Values estimated by a neural network for real and hypothetical materials:

When tetragonal SrPd4Ag8 (space group I4/mmm) is calculated with ML-DFT (r2SCAN), the solar absorptivity of the opaque material is 34.1 %.
We ran ML-DFT (r2SCAN) on tetragonal LaPd6Ga (space group P4/mmm) and found that its solar absorptivity of the opaque material is 44.3 %.
We ran ML-DFT (r2SCAN) on cubic CrMn2Ru (space group Fm-3m) and found that its solar absorptivity of the opaque material is 45.5 %.
We ran ML-DFT (r2SCAN) on tetragonal SrMn2Si2 (space group P4/nmm) and found that its solar absorptivity of the opaque material is 53.0 %.
We ran ML-r2SCAN+rVV10 on monoclinic SrMnAs (space group P21/m) and found that its solar absorptivity of the opaque material is 64.7 %.
When MoPt4 (space group I4/m) is calculated with ML-DFT (r2SCAN), the solar absorptivity of the opaque material is 29.9 %.
We ran ML-DFT (r2SCAN) on Zr5AuSb2 (space group Pmma) and found that its solar absorptivity of the opaque material is 44.5 %.
When TaSn2Al (space group I4/mmm) is calculated with ML-DFT (r2SCAN), the solar absorptivity of the opaque material is 41.7 %.
When trigonal In4Sn2Ir3Rh (space group P-3m1) is calculated with ML-DFT (r2SCAN), the solar absorptivity of the opaque material is 41.0 %.
We ran ML-DFT (r2SCAN) on orthorhombic NiPt4Ag (space group Immm) and found that its solar absorptivity of the opaque material is 26.3 %.
When tetragonal ordered LaIn2Sn1.5Ge0.5 (space group P-4m2) is calculated with ML-DFT (r2SCAN), the solar absorptivity of the opaque material is 31.2 %.
We ran ML-DFT (r2SCAN) on Y2Ag4Ga5 (space group Immm) and found that its solar absorptivity of the opaque material is 36.3 %.
We ran ML-DFT (r2SCAN) on orthorhombic Sc3BC3 (space group Cmcm) and found that its solar absorptivity of the opaque material is 62.0 %.
We ran ML-DFT (r2SCAN) on orthorhombic Zr3CoC (space group Cmcm) and found that its solar absorptivity of the opaque material is 43.7 %.
We ran ML-DFT (r2SCAN) on orthorhombic Ge3BN (space group Cmcm) and found that its solar absorptivity of the opaque material is 55.0 %.
When orthorhombic VRuRhPt (space group Pmmm) is calculated with ML-DFT (r2SCAN), the solar absorptivity of the opaque material is 28.6 %.
When tetragonal ScAu2Zn (space group P4/mmm) is calculated with ML-DFT (r2SCAN), the solar absorptivity of the opaque material is 33.3 %.
We ran ML-DFT (r2SCAN) on tetragonal Cu12Nb3P (space group P4/mmm) and found that its solar absorptivity of the opaque material is 39.2 %.
We ran ML-DFT (r2SCAN) on orthorhombic Sb2IrO5 (space group Pmc21) and found that its solar absorptivity of the opaque material is 73.8 %.
When AgAuTeS3 (space group P21/m) is calculated with ML-r2SCAN+rVV10, the solar absorptivity of the opaque material is 63.3 %.
We ran ML-DFT (r2SCAN) on triclinic CaY2V4In (space group P-1) and found that its solar absorptivity of the opaque material is 43.7 %.
We ran ML-DFT (r2SCAN) on tetragonal La2Tb3B9Rh13 (space group I-4m2) and found that its solar absorptivity of the opaque material is 45.9 %.
We ran ML-DFT (r2SCAN) on Th5Pb4 (space group P63/mcm) and found that its solar absorptivity of the opaque material is 42.6 %.
We ran ML-DFT (r2SCAN) on CdPt3Ga2 (space group Pmc21) and found that its solar absorptivity of the opaque material is 37.9 %.